| Formula | Symmetry | Functional | Remark | Maximum zone-center phonon frequency (no LO-TO splitting) [1/cm] |
|---|---|---|---|---|
| As2GeSr | #122 | ML-r²SCAN | without LO-TO splitting | 267 |
| K3NpO4(OH)2·3H2O | #15 | ML-r²SCAN | without LO-TO splitting | 3701 |
| AsMgNaS4 | #82 | ML-HSEsol | without LO-TO splitting | 433 |
| Cl2CuFIRb2 | #166 | ML-r2SCAN+U | without LO-TO splitting | 382 |